{"compound": "Ge3Ir2La6RaRh8Sn", "space_group": "No. 187", "method": "ML-DFT (r2SCAN)", "imaginary part of the dielectric constant due to interband transitions at 2 eV": 19.8}
{"compound": "CaGeS2", "space_group": "No. 26", "method": "ML-r²SCAN+SOC", "SOC-induced valence-band spin splitting [meV]": 6.17}
{"compound": "S2SeSr4Te", "space_group": "No. 10", "method": "ML-r²SCAN+rVV10 shifted to the HSE06 gap", "zero-frequency electronic birefringence Δn(0)": 0.0052}
{"compound": "Mn3NiV4", "space_group": "Pmmm", "method": "ML-DFT (r2SCAN)", "Fermi-level density of states [per eV per atom]": 0.72}